Estimated by a model fitted to DFT

We ran ML-predicted HSE06 on diffusion of the Ni<sub>Ti</sub>-V<sub>Ti</sub> complex in anatase titania (-2 charge state) and found that its migration barrier is 2.27 eV.

We ran ML-estimated r²SCAN on Re migration by the interstitial mechanism in ZnS in F-43m (zinc-blende, charge +3) and found that its migration barrier is 1.31 eV.

We ran surrogate HSE06 on a pair made of a substitutional Fe impurity at the Cu site and a substitutional Sr impurity at the Cu site in cubic Cu<sub>2</sub>O (dicopper oxide) in Pn-3m, No. 224 and found that its complex binding energy (positive if bound) for (Fe<sub>Cu</sub>-Sr<sub>Cu</sub>) (q = +2) from Fe<sub>Cu</sub> (q = +1) + Sr<sub>Cu</sub> (q = +1) is -0.16 eV.

We ran ML-estimated HSE06 on a pair made of a substitutional B impurity at the La site and an Al monovacancy in rhombohedral lanthanum aluminum oxide in R-3c, No. 167 and found that its complex binding energy (positive if bound) for Fermi energy at mid-gap is 0.57 eV.

We ran ML-estimated r²SCAN on interstitial Ru (Ru<sub>i</sub>) diffusion in zinc-blende gallium(III) phosphide (+2 charge state) and found that its migration barrier is 1.36 eV.

We ran ML-estimated HSE06 on Sc on Sn's site next to Y on Sn's site in α-SnO in P4/nmm and found that its complex binding energy (positive if bound) for (Sc<sub>Sn</sub>-Y<sub>Sn</sub>) (q = +2) from Sc<sub>Sn</sub> (q = +1) + Y<sub>Sn</sub> (q = +1) is -0.13 eV.

We ran ML-estimated HSE06 on a pair made of Li at an interstitial site and a native N interstitial in wurtzite aluminum nitride and found that its complex binding energy (positive if bound) for neutral pair from neutral constituents is 4.25 eV.

When a pair made of a substitutional Ge impurity at the Ga site and a substitutional Mg impurity at the In site in monoclinic InGaZnO<sub>4</sub> (IGZO) in P2/m, No. 10 (alloy with ordered site occupancy) is calculated with surrogate HSE06, the complex binding energy (positive if bound) for neutral pair from neutral constituents is 2.83 eV.

When diffusion of the Ge<sub>Zn</sub>-V<sub>Zn</sub> complex in zinc-blende ZnTe (neutral) is calculated with surrogate HSE06, the migration barrier is 1.79 eV.

We ran ML-estimated HSE06 on a pair made of a substitutional Se impurity at the O site and Na at an interstitial site in alpha-quartz silicon dioxide (remark: shallow levels aren't counted) and found that its (+/-) CTL above the VBM is 6.19 eV.

We ran surrogate HSE06 on As migration by the vacancy mechanism in ZrO2 in P21/c (monoclinic, on O's site, paired with a vacancy of O, charge +3) and found that its migration barrier is 2.51 eV.

When a pair made of a substitutional K impurity at the Ga site and a substitutional Si impurity at the As site in zinc-blende gallium(III) arsenide is calculated with estimated HSE06, the complex binding energy (positive if bound) for (K<sub>Ga</sub>-Si<sub>As</sub>) (q = 0) from K<sub>Ga</sub> (q = 0) + Si<sub>As</sub> (q = -1) + h⁺ is 0.71 eV.

When a pair made of substitutional Nb and substitutional Si in diamond-cubic germanium is calculated with ML-estimated HSE06 (remark: shallow levels aren't counted), the (+/-) CTL above the VBM is 0.72 eV.

We ran estimated HSE06 on a pair made of a substitutional Fe impurity at the Y site and an O monovacancy in C-type yttrium(III) oxide (remark: shallow levels aren't counted) and found that its (3+/2+) CTL above the VBM is 0.43 eV.

When a pair made of a substitutional Cl impurity at the C site and a substitutional Sn impurity at the C site in zinc-blende silicon carbide is calculated with surrogate HSE06, the complex binding energy (positive if bound) for neutral pair from neutral constituents is 0.15 eV.

We ran ML-HSE06 on interstitial Cr next to interstitial F in C in Fd-3m (remark: shallow levels aren't counted) and found that its (+/0) CTL above the VBM is 2.71 eV.

We ran surrogate HSE06 on a pair made of a substitutional Ge impurity at the Ga site and vanadium at an interstitial site in alpha-gallium(III) nitride (remark: shallow levels aren't counted) and found that its (4+/3+) CTL above the VBM is 0.76 eV.

We ran ML-HSE06 on a pair made of a substitutional Mo impurity at the Zn site and C at an interstitial site in zinc-blende ZnSe (remark: shallow levels aren't counted) and found that its (0/-) CTL above the VBM is 1.93 eV.

When a pair made of a substitutional Ru impurity at the Ge site and a Si monovacancy in zinc-blende SiGe in F-43m, No. 216 (alloy with ordered site occupancy) is calculated with estimated HSE06 (remark: shallow levels aren't counted), the (0/-) CTL above the VBM is 0.59 eV.

We ran ML-estimated HSE06 on a pair made of a substitutional Sn impurity at the In site and Cu at an interstitial site in CuAu-type InGaAs<sub>2</sub> (alloy with ordered site occupancy) and found that its complex binding energy (positive if bound) for Fermi energy at the conduction band edge is -0.33 eV.

When a pair made of a substitutional Ba impurity at the Mg site and a substitutional F impurity at the O site in periclase (magnesia) is calculated with ML-HSE06, the complex binding energy (positive if bound) for (Ba<sub>Mg</sub>-F<sub>O</sub>) (q = +2) from Ba<sub>Mg</sub> (q = +1) + F<sub>O</sub> (q = +1) is -0.04 eV.

We ran surrogate r²SCAN on interstitial Re (Re<sub>i</sub>) diffusion in β-gallia (+1 charge state) and found that its migration barrier is 1.46 eV.

When a pair made of a substitutional Mg impurity at the Al site and a substitutional Sn impurity at the Al site in α-aluminium oxide in R-3c, No. 167 is calculated with ML-predicted HSE06, the complex binding energy (positive if bound) for (Mg<sub>Al</sub>-Sn<sub>Al</sub>) (q = 0) from Mg<sub>Al</sub> (q = -1) + Sn<sub>Al</sub> (q = +1) is 0.57 eV.

When a pair made of a substitutional Ag impurity at the Hf site and a substitutional Be impurity at the Si site in zircon-type hafnium orthosilicate is calculated with ML-HSE06 (remark: shallow levels aren't counted), the (+/0) CTL below the CBM is 6.82 eV.